# A fitted model's guesses

Ti21Re8Ru3O8 (space group Cmcm); ML-DFT-PBEsol; bulk modulus: 235 GPa
Mn3Sn (space group P63/mmc); ML-DFT-r2SCAN; mean linear thermal expansion at 300 K: 16.9 ppm/K